Surrogate-model predictions

{"formula": "hexagonal NbAu2(10-10)/tetragonal TaP(103)", "xc": "ML-r²SCAN+rVV10", "work of separation W_sep [J/m^2]": 3.95}
{"formula": "Fm-3m TaN(100) on R-3m NaLuS2(10-14)", "xc": "ML-r²SCAN+rVV10", "remark": "this method failed a lab check: work of separation", "work of separation W_sep [J/m^2]": 0.92}
{"formula": "tetragonal Gd2BiO2(001)/tetragonal CuGaS2(110)", "xc": "ML-r²SCAN+rVV10", "remark": "this method failed a lab check: work of separation", "work of separation W_sep [J/m^2]": 2.24}
{"formula": "Ag(111) on MgB-ended MgB2(10−14) (aluminium diboride structure)", "xc": "ML-r²SCAN+rVV10", "remark": "this method has passed no lab check, and failed one on pairs that react", "work of separation W_sep [J/m^2]": 1.95}
{"formula": "rhombohedral B13C2(01-15)/tetragonal V3B2(100)", "xc": "ML-r²SCAN+rVV10", "work of separation W_sep [J/m^2]": 4.85}
{"formula": "cubic HoTe(100)/hexagonal KSnAs(10-10)", "xc": "ML-r²SCAN+rVV10", "remark": "this method failed a lab check: work of separation", "work of separation W_sep [J/m^2]": 0.76}
{"formula": "cubic Fe4N(100)/tetragonal CaWO4(101)", "xc": "ML-r²SCAN+rVV10", "remark": "this method failed a lab check: work of separation", "work of separation W_sep [J/m^2]": 0.73}
{"formula": "cubic RuAl(110)/hexagonal ZrNi3(10-10)", "xc": "ML-r²SCAN+rVV10", "work of separation W_sep [J/m^2]": 4.62}
{"formula": "Sr(001) on scheelite-type HfGeO4(112)", "xc": "ML-r²SCAN+rVV10", "remark": "this method failed a lab check: a work of adhesion's change between two substrates", "work of separation W_sep [J/m^2]": 2.36}
{"formula": "cubic NdPt2(100)/cubic CuAu3(100)", "xc": "ML-r²SCAN+rVV10", "work of separation W_sep [J/m^2]": 3.09}
{"formula": "trigonal Zr5Te6(10-10)/tetragonal MnIr(110)", "xc": "ML-r²SCAN+rVV10", "work of separation W_sep [J/m^2]": 2.59}
{"formula": "hexagonal Co(0001)/orthorhombic PbBi2S4(001)", "xc": "ML-r²SCAN+rVV10", "remark": "this method failed a lab check: work of separation", "work of separation W_sep [J/m^2]": 1.88}